{"compound": "RbLa2Nb2AlZn2O12", "space_group": "C2/c", "method": "ML-r2SCAN shifted to the HSE06 gap", "optical birefringence at 589 nm": 0.038}
{"compound": "monoclinic Li2La2SiSe6", "space_group": "No. 9", "method": "ML-r2SCAN+rVV10 shifted to the HSE06 gap", "optical birefringence at 589 nm": 0.046}
{"compound": "tetragonal SrHgCu2O4", "space_group": "No. 139", "method": "ML-r2SCAN shifted to the HSE06 gap", "optical birefringence at 589 nm": 0.94}
{"compound": "CeZnAsN", "space_group": "R-3m", "method": "ML-r2SCAN shifted to the HSE06 gap", "optical birefringence at 589 nm": 0.42}